trigonal Te [P3121, no. 152], interstitial lithium; an ML model of the study of a defect (r²SCAN+rVV10, against HSE06's band edges) (remark: further charges may be stable); defect formation enthalpy at mid-gap EF under the growth conditions most favourable to the defect: 0.71 eV